Estimates, from a fitted model

ML-estimated energy gap [eV]:
Ta$_{0.5}$P$_{1.5}$Se | 0.87
Li$_{2}$Si$_{4}$O$_{9}$ | 8.13
Zn$_{3}$P$_{1.7}$As$_{0.3}$S$_{8}$ | 2.91
NdFeO$_{2.8}$S$_{0.2}$ | 1.63
Yb$_{0.9}$Y$_{0.1}$FO | 4.67
K$_{2}$Eu$_{2}$Ga$_{6}$Cd$_{3}$S$_{16}$ | 2.49
K$_{0.94}$Tl$_{0.06}$Br | 6.11
Cs2Dy0.7Tm0.3Cu3Te4 | 1.28